According to ML-HSE06, on the structure from r2SCAN, O7 Zn4 in P-1 has a high-frequency dielectric constant ε_∞ of 3.63. According to ML-r²SCAN, Mg2 Sb2 Te5 in P-3m1 has a high-frequency dielectric constant ε_∞ (r2SCAN) of 17.9. At the ML-HSE level, B6 Mg7 O18 Ti1 in P-3m1 shows a high-frequency dielectric constant ε_∞ of 2.92. According to ML-r2SCAN and HSE06, Ag4 Ba3 F25 In4 in P-4m2 has a high-frequency dielectric constant ε_∞ of 2.72. At the ML-r2SCAN+U and HSE06 level, Cr3 O12 Rh2 in Pbcn shows a high-frequency dielectric constant ε_∞ of 6.42. At the ML-r²SCAN level, AuScSnS3 in Cmcm shows a high-frequency dielectric constant ε_∞ (r2SCAN) of 11.3. According to ML-r²SCAN, ordered RbTe0.5Se1.5 in P21/c has a high-frequency dielectric constant ε_∞ (r2SCAN) of 4.14. At the ML-HSE level, C1 Cl1 O3 Y1 in P-62m shows a high-frequency dielectric constant ε_∞ of 3.15.